Sn2OsSi2 (P31m) by ML-r²SCAN → formation energy 0.05 eV per atom
amorphous Ta0.9La0.1O2.4 on Ge by ML-r2SCAN with hybrid band edges (remark: a learned potential made the glass; this method failed a lab check) → electron barrier 1.73 eV
Si0.21875Ge0.6875Sn0.09375/Si0.75Ge0.15625Sn0.09375 interface, strained to Si (110) by ML-HSE06 + SOC (remark: this method failed a lab check) → hole barrier from the first layer into the second 0.52 eV
single-layer ZrS3/AuAl2(111) interface by ML-r2SCAN+rVV10 → unrelaxed work of separation 1.83 J/m²
single-layer ZrSe2/Re(10-10) interface by ML-r2SCAN+rVV10 → unrelaxed work of separation 1.93 J/m²
ZrMoSi (Pnma), (210) surface by an ML model of the study of adsorption in HSE06+D4 (starting from r2SCAN's structures) → adsorption energy of CO by HSE06+D4 -2.56 eV
SnHfHgS4 (Pnma) by ML-r2SCAN+rVV10 → shear modulus 19.7 GPa
BiTmY2Rb2O7 (Pnma) by ML-HSE06 (remark: 4f levels left out) → estimated band gap 4.00 eV
Ti3Bi3AlO12 (P21) by ML-r²SCAN → electronic permittivity by r2SCAN 5.72
glassy (ZrO2)0.707(Al2O3)0.146(Ga2O3)0.073(TiO2)0.073 by ML-r2SCAN+rVV10 (remark: a learned potential made the glass) → Young's modulus 138 GPa
Bi7PbNaSi6O24 (P3) by ML-r2SCANh → static dielectric constant 29.1
glassy As18Te7Se75 by ML-r2SCAN+rVV10 (remark: a learned potential made the glass) → Young's modulus 13.5 GPa
(010) MoV2MnAs2O13 surface (P21/c), from the bulk band edges by ML-r2SCAN+U → ionization energy 6.83 eV
cubic TiIr3(100) on tetragonal In2S3(001) by ML-r2SCAN+rVV10 with HSE06 band edges (remark: this method failed a lab check) → electron barrier 0.06 eV
β-(AlxGa1−x)2O3 (x = 0.375)/β-Al0.25In0.5Ga1.25O3 interface, strained to β-Al1.25Ga0.75O3 (001) by an ML model of a dielectric-dependent hybrid + SOC (remark: this method failed a lab check) → electron barrier from the first layer into the second -1.02 eV
Zr2TeSe3O12 (P21/m) by ML-r2SCAN+rVV10 → shear modulus 27.2 GPa